Estimated by a model fitted to DFT

compound & symmetry & system & method & remark & result \\
\hline
β-Si3N4 & P63/m & Ag on Si's site next to a vacancy of N & ML-hybrid DFT (HSE06) & shallow levels aren't counted & trap depth E$_c$ − E$_t$ (2−/3−) 0.91 eV \\
theta-aluminum oxide & - & C–B defect pair (C$_{Al}$–B$_{Al}$) & ML-predicted hybrid DFT (HSE06) & shallow levels aren't counted & trap depth E$_c$ − E$_t$ (1−/2−) 0.44 eV \\